Q: What does ML-r2SCAN+rVV10 give for Fr2AgAmCl6 (space group Fm-3m)?
A: The mean electron mass is 4.6 electron masses.

Task: estimate the ML-r2SCAN+U+rVV10 result for Mn4Ag9Pb2Cl21 (space group P-6).
Answer: mean electron mass 1.45 electron masses